Estimates only: a machine-learned model predicted what each named method would give, and no value below is a calculation or measurement. Some random noise has been added.

Checked the estimated HSE binding energy (positive if they attract) (between neutral defects) for B at an interstitial site complexed with a Nb substitutional on Si in zinc-blende SiGe (F-43m, #216, chemically ordered alloy) and got 1.7 eV.
Modelling the (Cl$_\text{Ge}$ + Nb$_\text{i}$) complex in Ge (germanium) with estimated HSE, one finds that the pair binding energy (neutral pair from neutral constituents, energy released on pairing) is 1.9 eV.
The estimated HSE value of the binding energy (neutral defects, energy cost of separating the pair) for the Pt_Ge-Cl_Ge associate in germanium is 1.5 eV.
The estimated HSE functional places the total vacancy-dopant binding energy for the BSiV complex in diamond-cubic germanium (remark: all defects neutral) at 0.0 eV.
The table lists the estimated HSE binding energy (positive if they attract) (between neutral defects) for the complex formed by interstitial H and substitutional vanadium in α-germanium as 1.5 eV.
We consider the GaAl2V cluster in silicon-I (remark: all defects neutral), for which the estimated HSE overall binding energy is 3.6 eV.
Entry for Cd on Ge's site next to interstitial C in zinc-blende SiGe (F-43m, an ordered alloy): estimated HSE association energy (neutral defects, positive means attraction) = 1.9 eV.
We report the estimated HSE binding energy (positive if they attract) (between neutral defects) for the Cd_Ge–Taᵢ complex in Ge as about 1.40 eV.
For reference, the estimated HSE neutral-interstitial binding energy for a vacancy decorated with one Sn on adjacent substitutional sites in α-Ge after capturing hafnium at an interstitial site is 2.9 eV.
In this work, the association energy for neutral pair from neutral constituents (energy released on pairing) for a complex of boron at an interstitial site and zirconium at an interstitial site (B$_\text{i}$–Zr$_\text{i}$) in zinc-blende SiGe (F$\bar{4}$3m, modeled as an ordered alloy) at the estimated HSE level is 1.8 eV.
Within estimated HSE, the stepwise interstitial binding energy for the PV complex in diamond cubic Si (Fd-3m) with interstitial silver attached (remark: all defects neutral) comes to about 4.4 eV.
The binding energy of the complex (neutral pair from neutral constituents, isolated defects minus complex) obtained with estimated HSE for Cr on Ge's site next to interstitial Pd in diamond-cubic Ge (Fd-3m) is 1.3 eV.
Applied to a defect pair of antimony at a substitutional site and platinum at a substitutional site (SbGe–PtGe) in Ge, estimated HSE gives the pair binding energy (neutral defects, energy cost of separating the pair) as 1.1 eV.
For reference, the estimated HSE sequential binding energy (energy with which the preformed neutral cluster holds one further neutral interstitial) for interstitial oxygen bound to a vacancy decorated with three As on adjacent substitutional sites in diamond-cubic germanium is 1.0 eV.
Evaluating the binding energy of the complex (isolated defects minus complex) for neutral defects for Be_Ge-Cr_Ge in α-germanium with estimated HSE gives 0.2 eV.
